Estimates, from a fitted model

# ML-estimated energy of formation [eV/at.]; ML-estimated T_m [kelvins]; ML-estimated Debye temperature [K]; ML-estimated compression modulus [GPa]
TaHO3 = -2.47 1400 491 152
Te13Ho = -0.21 800 157 27.1
Ni4Pb3SO13 = -1.22 1300 338 117
intermetallic Gd3Re = -0.11 1500 181 57
Mn3O2 (manganese oxide) = -1.47 1700 449 114
intermetallic Al2Cd = 0.05 780 301 66
Cu0.02Ni0.98O1.968 (copper nickel oxide) = -0.79 1300 454 79
trigonal Ta2Tl4O7 (tantalum thallium oxide) (P-3m1) = -1.99 1100 164 34.8
orthorhombic Ag2TeO4 (Fddd) = -0.75 970 210 79
CsCdInCl6 (cesium cadmium indium chloride) = -1.61 820 150 14.6
Eu2Dy3Ag2P5 (europium dysprosium silver phosphide) = -1.28 1700 264 67
intermetallic YNiSn3 = -0.54 1200 241 78
intermetallic LaAl1.87Cu0.13 = -0.49 1500 356 68
MgAs2 (Pnnm) = -0.41 1000 273 41.3
cubic intermetallic SmGd3 (Pm-3m) = -0.07 1400 166 35.4
P3Os5 = -0.22 2100 357 306
RbTb6TaO12 (rubidium terbium tantalum oxide) = -3.62 2300 380 139
Rb2TeO4 = -1.64 1100 224 32.9
cubic AgBiO2 (silver bismuth oxide) (Fm-3m) = -0.83 1200 193 64
rhombohedral Ag3YS3 (silver yttrium sulfide) (R3c) = -0.92 1200 202 59
P6Be2PdO18 = -2.39 1000 449 32.7
RbYO2 = -3.03 2100 400 86
Sr3Sb2 = -1.14 1700 198 34.6
orthorhombic LiBaN (lithium barium nitride) (Pnma) = -0.57 1100 237 42.9
BiO (bismuth oxide) = -1.03 1100 191 72
monoclinic GaF2 (gallium fluoride) (P21/c) = -2.62 670 275 33.3
Ba(AsO3)2 = -2.03 1400 413 91
Fe2S3 = -0.54 1200 376 62
hexagonal intermetallic La2Pt17 (P63/mmc) = -0.39 2100 241 210
monoclinic FeI3 (iron iodide) (C2/m) = -0.30 610 118 13.0
NH4Ga(MoO4)2 = -1.52 830 364 43.7
Sn4Ru2SeS7 = -0.53 1100 275 57